Si0.0625Ge0.875Sn0.0625/Si0.25Ge0.65625Sn0.09375 on Si0.875Sn0.125(001) / ML-HSE06 with spin–orbit coupling (remark: this method failed a lab check) / conduction band lineup (Si₀.₂₅Ge₀.₆₅₆₂₅Sn₀.₀₉₃₇₅ measured from Si₀.₀₆₂₅Ge₀.₈₇₅Sn₀.₀₆₂₅) -0.03 eV
In₀.₀₆₂₅Al₀.₅Ga₀.₄₃₇₅As/Cd₀.₁₂₅Mg₀.₈₇₅Se heterojunction on a (001) AlAs₀.₈₇₅Sb₀.₁₂₅ substrate / ML-HSE06 with spin–orbit coupling (remark: this method failed a lab check) / conduction band lineup (Cd₀.₁₂₅Mg₀.₈₇₅Se measured from In₀.₀₆₂₅Al₀.₅Ga₀.₄₃₇₅As) -0.15 eV
In₀.₃₁₂₅Al₀.₃₁₂₅Ga₀.₃₇₅N/In₀.₁₂₅Al₀.₈₁₂₅Ga₀.₀₆₂₅N heterojunction on a (0001) AlN substrate / ML-HSE06 with spin–orbit coupling (remark: this method failed a lab check) / conduction band lineup (In₀.₁₂₅Al₀.₈₁₂₅Ga₀.₀₆₂₅N measured from In₀.₃₁₂₅Al₀.₃₁₂₅Ga₀.₃₇₅N) 1.08 eV
Zn₀.₁₈₇₅Cd₀.₈₁₂₅Se/CdS₀.₄₃₇₅Se₀.₅₆₂₅ heterojunction on a (001) ZnSe₀.₂₅Te₀.₇₅ substrate / ML-HSE06 with spin–orbit coupling (remark: this method failed a lab check) / conduction band lineup (CdS₀.₄₃₇₅Se₀.₅₆₂₅ measured from Zn₀.₁₈₇₅Cd₀.₈₁₂₅Se) -0.06 eV
InAs₀.₅₆₂₅P₀.₄₃₇₅/In₀.₃₇₅Ga₀.₆₂₅As₀.₇₅Sb₀.₂₅ heterojunction on a (001) InP substrate / ML-HSE06 with spin–orbit coupling (remark: this method failed a lab check) / conduction band lineup (In₀.₃₇₅Ga₀.₆₂₅As₀.₇₅Sb₀.₂₅ measured from InAs₀.₅₆₂₅P₀.₄₃₇₅) 0.07 eV
In0.25Al0.75P/Al0.75Ga0.25As on GaAs(110) / ML-HSE06 with spin–orbit coupling (remark: this method failed a lab check) / conduction band lineup (Al₀.₇₅Ga₀.₂₅As measured from In₀.₂₅Al₀.₇₅P) 0.23 eV
In₀.₅Ga₀.₅As₀.₃₁₂₅P₀.₆₈₇₅/AlAs₀.₃₁₂₅Sb₀.₆₈₇₅ heterojunction on a (001) In₀.₆₂₅Ga₀.₃₇₅P substrate / ML-HSE06 with spin–orbit coupling (remark: this method failed a lab check) / conduction band lineup (AlAs₀.₃₁₂₅Sb₀.₆₈₇₅ measured from In₀.₅Ga₀.₅As₀.₃₁₂₅P₀.₆₈₇₅) 0.15 eV
In₀.₁₈₇₅Al₀.₁₂₅Ga₀.₆₈₇₅As/In₀.₃₁₂₅Al₀.₆₈₇₅As₀.₁₂₅P₀.₈₇₅ heterojunction on a (001) InP substrate / ML-HSE06 with spin–orbit coupling (remark: this method failed a lab check) / conduction band lineup (In₀.₃₁₂₅Al₀.₆₈₇₅As₀.₁₂₅P₀.₈₇₅ measured from In₀.₁₈₇₅Al₀.₁₂₅Ga₀.₆₈₇₅As) 0.31 eV
In0.5625Al0.0625Ga0.375As/In0.3125Ga0.6875As0.125Sb0.875 on AlP0.625Sb0.375(001) / ML-HSE06 with spin–orbit coupling (remark: this method failed a lab check) / conduction band lineup (In₀.₃₁₂₅Ga₀.₆₈₇₅As₀.₁₂₅Sb₀.₈₇₅ measured from In₀.₅₆₂₅Al₀.₀₆₂₅Ga₀.₃₇₅As) 0.43 eV
Al₀.₅Ga₀.₅As/Si₀.₅₃₁₂₅Ge₀.₄₆₈₇₅ heterojunction on a (001) Si₀.₅Ge₀.₅ substrate / ML-HSE06 with spin–orbit coupling (remark: this method failed a lab check) / conduction band lineup (Si₀.₅₃₁₂₅Ge₀.₄₆₈₇₅ measured from Al₀.₅Ga₀.₅As) -0.33 eV
ZnSe/ZnS₀.₁₈₇₅Se₀.₈₁₂₅ heterojunction on a (001) Si₀.₄₃₇₅Ge₀.₅₆₂₅ substrate / ML-HSE06 with spin–orbit coupling (remark: this method failed a lab check) / conduction band lineup (ZnS₀.₁₈₇₅Se₀.₈₁₂₅ measured from ZnSe) 0.03 eV
In₀.₁₂₅Ga₀.₈₇₅As₀.₆₂₅Sb₀.₃₇₅/MgS₀.₅₆₂₅Se₀.₁₈₇₅Te₀.₂₅ heterojunction on a (001) InP substrate / ML-HSE06 with spin–orbit coupling (remark: this method failed a lab check) / conduction band lineup (MgS₀.₅₆₂₅Se₀.₁₈₇₅Te₀.₂₅ measured from In₀.₁₂₅Ga₀.₈₇₅As₀.₆₂₅Sb₀.₃₇₅) 0.79 eV
Zn₀.₉₃₇₅Mg₀.₀₆₂₅S₀.₀₆₂₅Se₀.₉₃₇₅/Sn heterojunction on a (001) Si₀.₄₃₇₅Ge₀.₅₆₂₅ substrate / ML-HSE06 with spin–orbit coupling (remark: this method failed a lab check) / conduction band lineup (Sn measured from Zn₀.₉₃₇₅Mg₀.₀₆₂₅S₀.₀₆₂₅Se₀.₉₃₇₅) -0.08 eV
In₀.₈₇₅Ga₀.₁₂₅As/In₀.₇₅Ga₀.₂₅As₀.₆₂₅P₀.₃₇₅ heterojunction on a (001) InP substrate / ML-HSE06 with spin–orbit coupling (remark: this method failed a lab check) / conduction band lineup (In₀.₇₅Ga₀.₂₅As₀.₆₂₅P₀.₃₇₅ measured from In₀.₈₇₅Ga₀.₁₂₅As) 0.22 eV
GaAs₀.₅Sb₀.₅/In₀.₈₁₂₅Ga₀.₁₈₇₅As₀.₆₈₇₅P₀.₃₁₂₅ heterojunction on a (001) InAs substrate / ML-HSE06 with spin–orbit coupling (remark: this method failed a lab check) / conduction band lineup (In₀.₈₁₂₅Ga₀.₁₈₇₅As₀.₆₈₇₅P₀.₃₁₂₅ measured from GaAs₀.₅Sb₀.₅) -0.30 eV
In₀.₅₆₂₅Ga₀.₄₃₇₅As/GaAs heterojunction on a (001) AlAs substrate / ML-HSE06 with spin–orbit coupling (remark: this method failed a lab check) / conduction band lineup (GaAs measured from In₀.₅₆₂₅Ga₀.₄₃₇₅As) 0.39 eV